{"formula": "Re6Cu3KTe3S8", "sg": "R3c, no. 161", "xc": "ML-r²SCAN", "electron effective mass m* [m_e]": 3}
{"formula": "CsLiCl2", "sg": "P4/nmm", "xc": "ML-r²SCAN", "εs": 7}
{"formula": "CuPtCrO6 (copper platinum chromium oxide)", "sg": "C2/c, no. 15", "xc": "ML-r2SCAN+U", "E_f [eV atom⁻¹]": -1.0}
{"formula": "Zn2Ni2P4RuSe2S12", "sg": "Pc, no. 7", "xc": "ML-r2SCAN+rVV10", "εs": 10}